However they are worded, all statements below give machine-learned estimates of the named method's results, not calculations or measurements. Some random noise has been added.

Next is B occupying one Ge site with one Ta atom in place of a host Ge atom as its nearest neighbour in SiGe, ordered as zinc blende (the real alloy is random), where surrogate HSE06 puts the defect binding energy (pair and separate parts all uncharged, positive means bound) at 1.22 eV.
In the surrogate r2SCAN description of one S atom in place of a host Ge atom in the interfacial region of Mo/Ge(110) (remark: an idealized interface), the best-site segregation energy (interface minus semiconductor interior) is about -2.88 eV.
Modelling Au(111) deposited over S at an areal density of 1.8 nm^-2 on Mo-ended rhombohedral MoB2-type MoB2(0001) (remark: not checked against measurements) with surrogate r2SCAN, one finds that the work of separation after relaxation is about 2.59 J/m².
The surrogate HSE06 data give the sequential binding energy (energy with which the preformed neutral cluster holds one further neutral interstitial) for the defect in Ge made by adding interstitial Ni to a complex of one vacancy and one Zn on adjoining lattice sites as 2.7 eV.
The value we adopt for the surrogate HSE06 pair binding energy (energy of the isolated neutral defects minus that of the neutral pair) of S occupying one Ge site paired with the Al_i defect at nearest-neighbour distance in SiGe, ordered as zinc blende (the real alloy is random) is 2.60 eV.
Here the binding energy for an extra Na atom between lattice sites and interstitial W on neighbouring sites in SiGe (F-43m) (remark: all defects neutral) is given by surrogate HSE06 as 0.9 eV.
The binding energy that surrogate HSE06 assigns to a single Ga atom replacing Si with the Ta_i defect as its nearest neighbour in SiGe (remark: all defects neutral) is 1.7 eV.
What does surrogate r2SCAN give for the relaxed interfacial work of separation of TiN(001)/molybdenum disilicide-type WSi2(001) with Cl at 12.2 atoms per nm² between film and substrate (remark: not checked against measurements)? 1.79 J/m².
With exchange and correlation described by surrogate HSE06, the pairwise binding energy for the nearest-neighbour pair of a single Cl atom replacing N and a single Ga vacancy in GaN (P63mc) (remark: all defects neutral) is about 6.1 eV.
For one N atom in place of a host Si atom at the junction of Ca and Si(110) (remark: an idealized interface), surrogate r2SCAN gives the dopant segregation energy (best interface site relative to the semiconductor interior, negative if the interface is preferred) as about -1.75 eV.
